Crystal; Functional; Remark; Valence offset (film less substrate) [eV]
film of P2₁/m ZrS₃(001) on R-3m KSmS₂(0001); ML-r2SCAN+rVV10 with HSE06 band edges; 4f levels left out; -1.5
film of Fm-3m KF(100) on Pm-3m KMnF₃(100); ML-r2SCAN+rVV10 with HSE06 band edges; -; -3.2
Pmn21 Cu2MgSiSe4(110) on I41/amd HfSiO4(110); ML-r2SCAN+rVV10 with HSE06 band edges; -; 4.4
P-3m1 ZrS2(0001) on I-42d CuAlSe2(110); ML-r2SCAN+rVV10 with HSE06 band edges; -; -0.7
film of Fm-3m BaTe(100) on I-42d CuGaS₂(110), fit 2; ML-r2SCAN+rVV10 with HSE06 band edges; -; 0.1
film of I4₁/amd TiO₂(112) on P-4m2 Ga₂AsP(100) [zincblende (110)], fit 2; ML-r2SCAN+rVV10 with HSE06 band edges; -; -3.2
P63/mmc BN(0001) on Fm-3m BaTe(100); ML-r2SCAN+rVV10 with HSE06 band edges; -; -2.4
film of Fd-3m Gd₂Ti₂O₇(110) on R-3m Bi₂Te₂Se(0001); ML-r2SCAN+rVV10 with HSE06 band edges; 4f levels left out; -1.8
F-43m SiC(110) on C2/c Li3TaO4(001); ML-r2SCAN+rVV10 with HSE06 band edges; -; 2.7
film of R-3m KPrO₂(10-14) on P-3m1 Tm₂O₂S(01-11); ML-r2SCAN+rVV10 with HSE06 band edges; 4f levels left out; -0.9
Pnma CaTiO3(100) on Fm-3m SnTe(100); ML-r2SCAN+rVV10 with HSE06 band edges; -; -3.9
P42/nmc HgI2(001) on F-43m GaN(110); ML-r2SCAN+rVV10 with HSE06 band edges; -; -0.1
film of Fm-3m KH(110) on R-3c LaAlO₃(01-12); ML-r2SCAN+rVV10 with HSE06 band edges; -; 0.4
R-3m Sr2NBr(10-14) on P42/mnm SnO2(100); ML-r2SCAN+rVV10 with HSE06 band edges; -; 2.9
I4/mmm Sr4As2O(001) on Fd-3m Si(110), fit 2; ML-r2SCAN+rVV10 with HSE06 band edges; -; -0.6
film of I4/m Ba₂CaWO₆(001) on P-3m1 AgScSe₂(10-12), fit 2; ML-r2SCAN+rVV10 with HSE06 band edges; -; -2.8
film of Pnnm OsP₂(101) on Imma Zn₂SnO₄(001) [spinel (100)]; ML-r2SCAN+rVV10 with HSE06 band edges; -; 2.1
film of P4₂/nmc HfO₂(101) on P3₁21 AlPO₄(10-10); ML-r2SCAN+rVV10 with HSE06 band edges; -; 2.3
film of P2₁/m Zn₃Mo₂O₉(001) on R-3m RbHoSe₂(0001); ML-r2SCAN+rVV10 with HSE06 band edges; 4f levels left out; -3.6
Aem2 Bi2TeO5(100) on Cmc21 Bi2GeO5(100); ML-r2SCAN+rVV10 with HSE06 band edges; -; 1.0
film of F-43m SiC(110) on R-3m CuInO₂(01-12); ML-r2SCAN+rVV10 with HSE06 band edges; -; -0.1
film of Cmcm NaAlF₄(010) on Fd-3m La₂Hf₂O₇(110); ML-r2SCAN+rVV10 with HSE06 band edges; -; -3.2
film of Fm-3m NaCl(100) on I4/mmm Ca₄Sb₂O(001), fit 2; ML-r2SCAN+rVV10 with HSE06 band edges; -; -4.5
P-1 Fe3Al2Si3(001) on F-43m BeTe(110); ML-r2SCAN+rVV10 with HSE06 band edges; -; 0.8
film of Fm-3m Xe(111) on F-43m AlAs(111)A; ML-r2SCAN+rVV10 with HSE06 band edges; -; -3.2
Pm-3m SrTiO3(100) on Pbam Pb3O4(110); ML-r2SCAN+rVV10 with HSE06 band edges; -; -0.7
film of Fm-3m LiCl(100) on Cmcm CaPtO₃(110); ML-r2SCAN+rVV10 with HSE06 band edges; -; -1.8
film of Immm RbO(011) on Pmc2₁ AlGaN₂(100) [wurtzite (11-20)], fit 3; ML-r2SCAN+rVV10 with HSE06 band edges; -; 2.0
Fm-3m Rb2Te(111) on I4/mcm Ba3SiO5(001); ML-r2SCAN+rVV10 with HSE06 band edges; -; -0.2
I4/mmm CaO2(001) on R3m MoS2(0001); ML-r2SCAN+rVV10 with HSE06 band edges; -; -0.8
P-4m2 AlGaAs2(112) [zincblende (110)] on Pn-3m Ag2O(110), fit 2; ML-r2SCAN+rVV10 with HSE06 band edges; -; 0.5
I-42d SiO2(100) on F-43m InSb(110); ML-r2SCAN+rVV10 with HSE06 band edges; -; -4.4